These calculated values have been blurred a little, so none is exact

Task: estimate the approximate HSE06 result for Ga occupying one Hf site and substitutional Sr on the Hf site side by side in Hf0.5Zr0.5O2 in hafnia's polar orthorhombic form, with Hf and Zr in alternate (001) planes (remark: the host may rearrange around Ga_Hf–Sr_Hf(0); the host may rearrange around Ga_Hf–Sr_Hf(-1)).
Answer: transition level above valence band (0/-1) 0.39 eV

Task: estimate the approximate HSE06 result for the Sc_Hf-V_O complex in monoclinic HfO2 (P21/c) (remark: at or just beyond a band edge in HSE06).
Answer: E(-2/-3) − E_VBM 6.1 eV

Q: What does approximate HSE06 give for Ca on Zr's site next to N on O's site in monoclinic ZrO2 (P21/c) (remark: the host may rearrange around Ca_Zr–N_O(0))?
A: The transition level above valence band (+1/0) is 2.09 eV.

Task: estimate the approximate HSE06 result for the Hf_Al-Ti_Al complex in wurtzite AlN.
Answer: 0/-1 charge-state transition energy above the VBM 5.21 eV

Task: estimate the approximate HSE06 result for F on C's site next to Si on C's site in 4H-SiC (P63mc).
Answer: +3/+1 level, VBM-referenced 0.68 eV

Q: What does approximate HSE06 give for a complex of Au substituting for Si and S at a Si site in diamond cubic Si?
A: The +1/0 ionization level above the VBM is 0.47 eV.

Task: estimate the approximate HSE06 result for the nearest-neighbour pair of the Ca-on-Al substitution and a single Ti atom replacing Al in α-Al2O3 (R-3c).
Answer: -1/-2 thermodynamic level (from VBM) 6.59 eV

Task: estimate the approximate HSE06 result for the Li_Zn-Na_Zn complex in wurtzite ZnO (remark: a level of Li_Zn–Na_Zn(0) may be missing; at or just beyond a band edge in HSE06).
Answer: ε(0/-1) referenced to the valence band edge -0.42 eV